formula & symmetry & functional & vibrational free energy (298 K) [meV/atom] \\
\hline
Ag2GaBS4 & I-4 & ML-r2SCAN meta-GGA & -3 \\
Gd3Zr2Cd4Se3O9F19 & P21/c, no. 14 & ML-r2SCAN meta-GGA & 14 \\
trirutile-type Li2TiF6 & - & ML-r2SCAN meta-GGA & 31 \\
Ni4GeCo3 & P3m1, no. 156 & ML-r2SCAN meta-GGA & -6 \\
Sr8HfZrAs8 & P42/nmc, no. 137 & ML-r²SCAN+rVV10 & -44 \\
La3NiInS7 & P63, no. 173 & ML-r2SCAN meta-GGA & -20 \\
YTaO4 & P2/c, no. 13 & ML-r2SCAN meta-GGA & 43 \\
NaFe3(MoO4)2(OH)6 & R-3m, no. 166 & ML-r²SCAN+U & 100 \\
GeV2O6 & Cc, no. 9 & ML-r2SCAN meta-GGA & 58 \\
Rb2FeTe2 & Ibam, no. 72 & ML-r²SCAN+rVV10 & -73 \\
Mg3Ac2N4 & Pnnm, no. 58 & ML-r2SCAN meta-GGA & 21 \\
RbTbO2 & R-3m, no. 166 & ML-r²SCAN+U & -1 \\